# ML estimates for possibly hypothetical materials

Calculations on V(110)/1L-PdSe2 with ML-r2SCAN+rVV10 yield a work of adhesion W_adh for rigid separation of 5.47 J/m².
Calculations on Ga(010)/1L-MoSSe (S side down) with ML-r2SCAN+rVV10 yield a work of adhesion W_adh for rigid separation of 0.52 J/m².
Calculations on WSi2(110)/1L-GeSe with ML-r2SCAN+rVV10 yield a work of adhesion W_adh for rigid separation of 1.59 J/m².
With ML-r2SCAN+rVV10, we obtain for IrTe2/1L-WSSe (S side down) a work of adhesion W_adh for rigid separation of 0.31 J/m².
Calculations on monolayer WS2 on Mo(100) with ML-r2SCAN+rVV10 yield a work of adhesion W_adh for rigid separation of 1.90 J/m².
Calculations on ZrSiSe/1L-MoSe2 with ML-r2SCAN+rVV10 yield a work of adhesion W_adh for rigid separation of 0.29 J/m².
With ML-r2SCAN+rVV10, we obtain for Mg(10-10)/1L-h-BN a work of adhesion W_adh for rigid separation of 0.20 J/m².
With ML-r2SCAN+rVV10, we obtain for NbS2/1L-BiOI a work of adhesion W_adh for rigid separation of 0.25 J/m².
Calculations on Sc(10-10)/1L-ZrS3 with ML-r2SCAN+rVV10 yield a work of adhesion W_adh for rigid separation of 6.51 J/m².
Calculations on Sc(10-10)/1L-GaTe with ML-r2SCAN+rVV10 yield a work of adhesion W_adh for rigid separation of 4.79 J/m².
With ML-r2SCAN+rVV10, we obtain for As(01-12)/1L-PdS2 a work of adhesion W_adh for rigid separation of 0.34 J/m².
With ML-r2SCAN+rVV10, we obtain for Sb(01-12)/1L-ZrS3 a work of adhesion W_adh for rigid separation of 0.34 J/m².
With ML-r2SCAN+rVV10, we obtain for CuZn(110)/1L-Bi2Te3 a work of adhesion W_adh for rigid separation of 0.79 J/m².
With ML-r2SCAN+rVV10, we obtain for Cu3Au(111)/1L-WSSe (S side down) a work of adhesion W_adh for rigid separation of 0.72 J/m².
With ML-r2SCAN+rVV10, we obtain for NiTe2/1L-WSi2N4 a work of adhesion W_adh for rigid separation of 0.28 J/m².
With ML-r2SCAN+rVV10, we obtain for Au(111)/1L-HfS2 a work of adhesion W_adh for rigid separation of 0.53 J/m².
With ML-r2SCAN+rVV10, we obtain for Os(0001)/1L-antimonene a work of adhesion W_adh for rigid separation of 1.84 J/m².
Calculations on Zr(0001)/1L-arsenene with ML-r2SCAN+rVV10 yield a work of adhesion W_adh for rigid separation of 4.05 J/m².
Calculations on Td-WTe2/1L-arsenene with ML-r2SCAN+rVV10 yield a work of adhesion W_adh for rigid separation of 0.26 J/m².
With ML-r2SCAN+rVV10, we obtain for RuAl(110)/1L-TiS3 a work of adhesion W_adh for rigid separation of 3.17 J/m².
Calculations on Sn(101)/1L-PtTe2 with ML-r2SCAN+rVV10 yield a work of adhesion W_adh for rigid separation of 0.53 J/m².
Calculations on monolayer MoSSe (S side down) on In(001) with ML-r2SCAN+rVV10 yield a work of adhesion W_adh for rigid separation of 0.45 J/m².
With ML-r2SCAN+rVV10, we obtain for monolayer h-BN on 1T-TaS2 a work of adhesion W_adh for rigid separation of 0.28 J/m².
With ML-r2SCAN+rVV10, we obtain for monolayer antimonene on Ni(100) a work of adhesion W_adh for rigid separation of 1.97 J/m².
Calculations on monolayer ZrS2 on Ag(100) with ML-r2SCAN+rVV10 yield a work of adhesion W_adh for rigid separation of 0.88 J/m².
Calculations on As(01-12)/1L-MoSi2N4 with ML-r2SCAN+rVV10 yield a work of adhesion W_adh for rigid separation of 0.32 J/m².
With ML-r2SCAN+rVV10, we obtain for TaC(100)/1L-SnS a work of adhesion W_adh for rigid separation of 0.83 J/m².
With ML-r2SCAN+rVV10, we obtain for monolayer TiS3 on Co(0001) a work of adhesion W_adh for rigid separation of 2.47 J/m².
Calculations on ZrSiS/1L-ZrNCl with ML-r2SCAN+rVV10 yield a work of adhesion W_adh for rigid separation of 0.24 J/m².
Calculations on monolayer TiS3 on Pt3Sn(111) with ML-r2SCAN+rVV10 yield a work of adhesion W_adh for rigid separation of 1.13 J/m².
Calculations on CoSi2(110)/1L-Sb2Te3 with ML-r2SCAN+rVV10 yield a work of adhesion W_adh for rigid separation of 1.19 J/m².
With ML-r2SCAN+rVV10, we obtain for Sn(100)/1L-HfS2 a work of adhesion W_adh for rigid separation of 0.40 J/m².